# Learned estimates of DFT results for materials that may not exist (not calculations)

At the ML-r²SCAN level, the (0001) face of Ti4SnC3 (space group No. 194) shows a surface energy of 1.9 J/m².
According to ML-HSE, Co5Pt4Ge (space group No. 83) has a predicted band gap of 0.0 eV.
At the ML-r2SCAN+rVV10 level, a stack of two ZnBr2 monolayers (remark: this method failed a lab check) shows a work of separation of 0.19 J/m².
At the ML-r²SCAN level, the (012) face of Er2Au (space group No. 62) shows a surface energy of 1.3 J/m².
At the ML-r2SCAN+rVV10 level, Se32H22F2N6CaS4 (space group No. 2) shows a predicted band gap of 1.6 eV.
According to ML-r²SCAN, the (113) surface of Zn4Cu2O (space group P4/nmm) has a work function of 4.4 eV.
According to ML-HSE, K3AlV3Cr2Br18 (space group No. 11) has a predicted band gap of 1.7 eV.
At the ML-r²SCAN level, a dilute Mo impurity in face-centered cubic palladium shows a heat of solution from its element of -0.7 eV.